The ML-estimated electron affinity of Mo0.03Ti0.97Cl2 is 3.7 eV.